{"compound": "Zn₃Pd₄Ge₂Si₂", "space_group": "Immm, orthorhombic", "method": "ML-r2SCAN", "interband ε2 (1.5 eV)": 24.3}
{"compound": "Sr3Cu3Ge", "space_group": "C2/m", "method": "ML-r2SCAN", "interband ε2 (1.5 eV)": 17.0}
{"compound": "Zr₂BC", "space_group": "P3̄, trigonal", "method": "ML-r2SCAN", "interband ε2 (1.5 eV)": 17.1}
{"compound": "Sr₄Mg₃Pd₂", "space_group": "C2/m, monoclinic", "method": "ML-r2SCAN", "interband ε2 (1.5 eV)": 13.1}
{"compound": "Sr₂Cu₃Ni₁₂Pd₉", "space_group": "P3̄m1, trigonal", "method": "ML-r2SCAN", "interband ε2 (1.5 eV)": 25.3}
{"compound": "Ba2BBi2", "space_group": "P63/mmc", "method": "ML-r2SCAN+rVV10", "interband ε2 (1.5 eV)": 5.93}
{"compound": "Ca2AlSb", "space_group": "I41/amd", "method": "ML-r2SCAN+rVV10", "interband ε2 (1.5 eV)": 9.7}
{"compound": "BaScAu₂", "space_group": "P4/mmm, tetragonal", "method": "ML-r2SCAN", "interband ε2 (1.5 eV)": 10.1}
{"compound": "Sn₃As₄", "space_group": "R3̄, rhombohedral", "method": "ML-r2SCAN", "interband ε2 (1.5 eV)": 19.6}
{"compound": "TmAgSn", "space_group": "P-62m", "method": "ML-r2SCAN", "interband ε2 (1.5 eV)": 21.2}
{"compound": "Ca₃Au₄Ge₂", "space_group": "C2/m, monoclinic", "method": "ML-r2SCAN", "interband ε2 (1.5 eV)": 17.8}
{"compound": "Ca2NiSb", "space_group": "Fmmm", "method": "ML-r2SCAN", "interband ε2 (1.5 eV)": 13.9}
{"compound": "Mg12Mn4Pd5Pt10Au6", "space_group": "R-3m", "method": "ML-r2SCAN", "interband ε2 (1.5 eV)": 23.4}
{"compound": "CoTiCu₄Zn₂", "space_group": "P6/mmm, hexagonal", "method": "ML-r2SCAN", "interband ε2 (1.5 eV)": 28.9}
{"compound": "Y₄Mg₃Ag", "space_group": "P4/mmm, tetragonal", "method": "ML-r2SCAN", "interband ε2 (1.5 eV)": 18.2}
{"compound": "Au8In3Ga2", "space_group": "C2/m", "method": "ML-r2SCAN", "interband ε2 (1.5 eV)": 30.5}